{"formula": "CaNd2S6Zr", "sg": "P2/c, no. 13", "xc": "ML-DFT (r2SCAN)", "E_f [eV atom⁻¹]": -2.21}
{"formula": "Sc18In14CoC6", "sg": "R-3m", "xc": "ML-DFT (r2SCAN)", "E_f [eV atom⁻¹]": -0.62}
{"formula": "CoGaN2Ti7", "sg": "Pmc2_1, no. 26", "xc": "ML-DFT (r2SCAN)", "E_f [eV atom⁻¹]": -0.95}
{"formula": "Fe2LiO8Rh3", "sg": "R3m, no. 160", "xc": "ML-r2SCAN+U", "E_f [eV atom⁻¹]": -1.38}